Q: What does ML-r²SCAN give for BaCaCoN2 (space group C2/m)?
A: The formation energy per atom is -0.63 eV atom⁻¹.

Task: estimate the ML-HSE06 + SOC result for the junction between GaP1−xSbx (x = 0.5) and GaAs grown on InP(001) (remark: this method failed a lab check).
Answer: valence band offset (GaP0.5Sb0.5 relative to GaAs) 0.11 eV

Task: estimate the ML-r2SCAN+rVV10 result for GeSe (100) [Pnma] on an InSe (0001) [P6_3/mmc] substrate (remark: this method failed a lab check).
Answer: work of separation (WoS) 0.27 J m-2

Task: estimate the ML-r2SCAN0 result for NaNbO3 (space group P63/mmc).
Answer: predicted energy band gap 4.52 eV